La3Al9Zn2GaRh3 in P4/mmm; ML-r2SCAN; predicted band gap: 0.0 eV
I in the Au matrix (T = 400 K); ML-r2SCAN; free energy of segregation to grain boundaries: -0.8 eV
CsBIn3 in I4mm; ML-r2SCAN+rVV10; shear modulus: 21 GPa
P-43m Cu3NbSe4(100) on Pca21 PtGeSe(010); ML-r2SCAN+rVV10 with HSE06 band edges; valence offset (film less substrate): -0.2 eV
Ag2ZnSiTe4 in I-4, neutral silver-site vacancy, silver chemical potential at its upper limit; ML-r2SCAN+rVV10; formation energy: 0.3 eV
amorphous 83.6SiO2·13Y2O3·3.4TiO2; ML-HSE06 (remark: a learned potential made the glass); predicted gap with tail states: 5.2 eV
Cs2AgGdI6 in Fm-3m; ML-r2SCAN+rVV10; mean electron effective mass: 7 m_e
Ca4Bi2O in I4/mmm; ML-r2SCAN and r2SCAN+rVV10; static dielectric constant: 23
Cu2Ga2SeS3 in C2, F on S's site; ML-r2SCAN with HSE06 band edges (remark: further charges may be stable); transition level above valence band (0/-1): 1.4 eV
PbHfO3/Ba0.5Pb0.5Hf0.25Ti0.75O3 interface on a (001) BaSnO3 substrate; an ML model of a dielectric-dependent hybrid with spin–orbit coupling (remark: this method failed a lab check); hole barrier from the first layer into the second: 0.3 eV
Ta2FeCo in P4/mmm; ML-r2SCAN; plasma frequency: 4.5 eV
amorphous 55.8ZnO·18.8Ga2O3·23ZrO2·2.4In2O3; ML-r2SCAN+rVV10 (remark: a learned potential made the glass); Young's modulus: 104 GPa
Sc2FeIr in Fm-3m; ML-r2SCAN; phonon-limited resistivity at 300 K: 15 μΩ cm
Ni2Pd in Immm, (101) surface plane; ML-r2SCAN; adsorption energy of NH3 by r2SCAN: -0.8 eV
TiPdPtZn in F-43m; ML-r2SCAN; formation energy: -0.7 eV/atom
amorphous Ti40Nb32Bi28 oxide; ML-r2SCAN+rVV10 (remark: a learned potential made the glass); Young's modulus: 81 GPa
α-Ga2O3 (11-20) contacted by PtSn4; ML-r2SCAN with HSE06 band edges (remark: this method failed a lab check); electron barrier: 0.9 eV
Ba2MnSi2O7 in P-421m, at 300 K; ML-r2SCAN+U; isotopically pure lattice thermal conductivity: 2.6 W/(m K)
NiMo2O7 in C2; ML-r2SCAN+U and HSE06; electronic permittivity: 4.3
BaIn2Sn2 in Cmcm; ML-r2SCAN; formation energy: -0.4 eV/atom
CoRuO4 in Cmmm; ML-r2SCAN; predicted band gap: 0.0 eV
TiPt3Ru in C2/c; ML-r2SCAN; plasma frequency: 3.4 eV
amorphous Ni63B25P12; ML-r2SCAN (remark: a learned potential made the glass); formation energy: -0.2 eV/atom
amorphous 57.6MgO·13Al2O3·16.9SrO·12.4SiO2; ML-r2SCAN (remark: a learned potential made the glass); formation energy: -3.0 eV/atom
Ni (111)–TiO2-terminated BaTiO3 (001) interface; ML-r2SCAN+rVV10 (remark: this method failed a lab check); work of separation: 1.8 J/m²
AgCr6O4(AsO4)4 in P-1; ML-r2SCAN; hole mass: 12 m_e
AlN (000-1) contacted by SrVO3; ML-r2SCAN with HSE06 band edges (remark: this method failed a lab check); electron barrier: 4.3 eV
stack of two HfCl2 monolayers; ML-r2SCAN+rVV10 (remark: this method failed a lab check); work of separation: 0.26 J/m²
Cs2K4Be2O5 in C2/m; ML-r2SCAN; hole mass: 14 m_e
Pd4Cu3Al in P4/mbm; ML-r2SCAN; shear modulus: 57 GPa
Fm-3m BaF2(111) on Fd-3m Si(100), fit 2; ML-r2SCAN+rVV10 with HSE06 band edges; valence offset (film less substrate): -5.6 eV
Pd4Pt4Sn in I4/mmm, (100) surface plane; ML-r2SCAN+rVV10; work function: 5.0 eV